# Machine-learning estimates for materials that may not exist (not calculations)

At the ML-r2SCAN level, a-Ti-Pb-O (cation ratio Ti:Pb = 87:13) (remark: a learned potential made the glass) shows a DC dielectric constant of 32.4.
According to ML-r2SCAN, amorphous Zn48Ge41P11 oxide (remark: a learned potential made the glass) has a DC dielectric constant of 9.4.
At the ML-r2SCAN level, a-Sn-S-Se-Ge (26 at.% S, 22 at.% Se and 16 at.% Ge, balance Sn) (remark: a learned potential made the glass) shows a DC dielectric constant of 27.4.
At the ML-r2SCAN level, amorphous Al44Si32Zr17B7 oxynitride with 31% N (remark: a learned potential made the glass) shows a DC dielectric constant of 10.0.
At the ML-r2SCAN level, a-Al-Si-Ge-O (cation ratio Al:Si:Ge = 53:37:10) (remark: a learned potential made the glass) shows a DC dielectric constant of 6.32.
At the ML-r2SCAN level, amorphous B64Si19Ge17 oxide (remark: a learned potential made the glass) shows a DC dielectric constant of 3.89.
According to ML-r2SCAN, amorphous Zr48Al42Sc10 oxide (remark: a learned potential made the glass) has a DC dielectric constant of 17.1.
At the ML-r2SCAN level, a-Ga-Al-Zn-In-O (cation ratio Ga:Al:Zn:In = 44:28:21:7) (remark: a learned potential made the glass) shows a DC dielectric constant of 11.0.
According to ML-r2SCAN, a-Ge-Se-Te-Si (23 at.% Se, 19 at.% Te and 15 at.% Si, balance Ge) (remark: a learned potential made the glass) has a DC dielectric constant of 17.9.
At the ML-r2SCAN level, amorphous W41Si36Zr23 oxynitride with 47% N (remark: a learned potential made the glass) shows a DC dielectric constant of 15.0.
At the ML-r2SCAN level, In-Ti metallic glass (7 at.% Ti, balance In) (remark: a learned potential made the glass) shows a DC dielectric constant of 22.3.
At the ML-r2SCAN level, a-In-Si-Sn-O (cation ratio In:Si:Sn = 68:28:4) (remark: a learned potential made the glass) shows a DC dielectric constant of 12.4.